Dy8Cu3AsPAu3 (Pm) by ML-r2SCAN => shear modulus of elasticity 32.9 GPa
BaTmFe6Pt2Sb24 (R-3) by ML-r2SCAN => shear modulus of elasticity 64 GPa
Cu2CdGeSeS3 (Cm) by ML-r2SCAN => shear modulus of elasticity 28.4 GPa
SrY6ZrCON6 (P4/mmm) by ML-r2SCAN+rVV10 => shear modulus of elasticity 123 GPa